Compound  Space group  Functional  Remark  Result
LiFeGe3Se2S9  No. 89  ML-r²SCAN+rVV10  -  B0 31.0 GPa
amorphous zirconia with a crystalline RuTaN2 metal gate, interfacial oxygen 2 nm⁻²  -  ML-r2SCAN meta-GGA  a learned potential made the glass; this method failed a lab check  gate electrode EWF 4.23 eV
melt-quenched amorphous W0.48Zn0.28Si0.15Ga0.09Ox  -  ML-r²SCAN+rVV10  a learned potential made the glass  density ρ 5.19 g cm⁻³
Rb2HgO2(001) grown on copper gallium diselenide (101), lattice match 2  -  ML-r²SCAN+rVV10 with HSE06 band edges  -  ΔEv (Rb2HgO2 relative to CuGaSe2) 0.85 eV